formula  space group  system  functional  remark  result
SiN2  Pa-3  C on N's site  an ML model of the study of a defect (r2SCAN, against HSE06's band edges)  further charges may be stable  formation energy of the defect with the Fermi level at mid-gap, under growth conditions that favour it 0.57 eV
amorphous Al2O3-TiO2-ZrO2-Bi2O3 (molar ratio 50.4:27.9:17.1:4.7)  -  -  ML-r2SCAN+rVV10  a learned potential made the glass  density 4.07 g/cm³
a-ZrO2 covered by Nb3Pd  -  -  ML-DFT (r2SCAN)  a learned potential made the glass  ideal work of separation with unrelaxed surfaces 2.93 J/m2
ScCd2CoAg2O8  C2/m, #12  -  ML-r2SCAN+U and HSE06  -  ion-clamped dielectric constant 6.43
Pd dissolved in Au at 450 K  -  -  ML-DFT (r2SCAN)  -  Gibbs free energy of grain boundary segregation -0.05 eV
NbRh2Be(221)  Fm-3m, #225  -  ML-DFT (r2SCAN)  -  γ_surf 1.87 J/m2
Ti9Cd2Tl2Al2C5  R3m, #160  -  ML-DFT (r2SCAN)  -  predicted bandgap energy 0.00 eV
InxGa1−xN (x = 0.25)/AlxGa1−xN (x = 0.75) heterojunction, coherently strained to (0001)-oriented AlN  -  -  ML-HSE06 + SOC  this method failed a lab check  CBM of Al0.75Ga0.25N relative to In0.25Ga0.75N 1.67 eV
Ca2ZnAl7  P4mm, #99  -  ML-DFT (r2SCAN)  -  ħω_p 4.26 eV
La3MnO6  Cmc21  -  ML-DFT (r2SCAN)  -  formation energy -3.29 eV/atom
amorphous S54Se26Ga20  -  -  ML-hybrid DFT (HSE06)  a learned potential made the glass  predicted band gap excluding tail states 1.98 eV
amorphous S51Sb49  -  -  ML-r2SCAN+D3  a learned potential made the glass  energy of formation per atom -0.17 eV/atom